Estimates, from a fitted model

For each compound: ML-estimated band gap [eV]; ML-estimated bulk modulus [GPa]; ML-estimated Debye characteristic temperature [K]; ML-estimated heat of formation [eV/atom]
RbInTe2.9Mo0.1O8 (#2) is 3.8 33.5 233 -1.4
KNdSiS4 is 3.5 27.7 240 -1.7
PbSe0.75Te0.25 is 0.19 48.7 168 -0.46
MgZr2V2O10 is 3.2 132 510 -3.1
Sr3FeS4Cl is 1.6 47.8 274 -2.0
Sr2HfSnO6 is 4.5 161 473 -3.2
Mg0.3Fe0.7S is 0.8 68 336 -0.8
ErBiO3 is 2.9 89 287 -2.6
Cs3B6O10Cl is 6.8 49.5 370 -2.6
Cd3Ge2K2S8 is 2.9 26.8 214 -0.9
Sr2CN2Cl (#62) is 4.3 50.1 266 -1.5
Rb2Mn3Te2.8S1.2 (Ibam) is 2.0 21.8 163 -0.9
Rb3AlAs2 is 1.3 18.8 156 -0.64
V0.32W0.68S2 is 1.3 58 270 -0.9
PdS0.25Se0.75 is 0.55 106 230 -0.34
Cs1.9Rb0.1PdCl4I2 is 1.6 13.9 127 -1.3
K2GeBr4 is 3.3 12.6 154 -1.4
Sm2Se2O is 2.1 82 253 -2.8
CuGa0.8La0.2S2 is 2.4 80 327 -0.9
Pb2MnMoS0.08O5.92 is 1.9 82 275 -1.7
Al0.15O0.85 (#152) is 3.1 17.9 375 -1.0
TlAgO0.16Se1.84 is 0.9 35.4 133 -0.20
Cd2.4Mn0.6S4 is 2.0 67 241 -0.69
NaAsIn4Se8 is 1.8 29.0 176 -0.61